crystal, theory, remark, result
"NaTaO3/Ba0.5Pb0.5TiO3 heterojunction, pseudomorphic on BaSnO3(001)", an ML model of a dielectric-dependent hybrid with spin–orbit coupling, this method failed a lab check, CBO (Ba0.5Pb0.5TiO3 − NaTaO3) -0.53 eV
"PbSnO3/LaGa0.75Sc0.25O3 heterojunction, pseudomorphic on LaInO3(001)", an ML model of a dielectric-dependent hybrid with spin–orbit coupling, this method failed a lab check, CBO (LaGa0.75Sc0.25O3 − PbSnO3) 2.52 eV
"LaLuO3/KTa0.25Nb0.75O3 heterojunction, pseudomorphic on GdScO3(001)", an ML model of a dielectric-dependent hybrid with spin–orbit coupling, this method failed a lab check, CBO (KTa0.25Nb0.75O3 − LaLuO3) -3.90 eV
"LaScO3/LaAlO3 heterojunction, pseudomorphic on Ba0.5Sr0.5TiO3(001)", an ML model of a dielectric-dependent hybrid with spin–orbit coupling, this method failed a lab check, CBO (LaAlO3 − LaScO3) -0.85 eV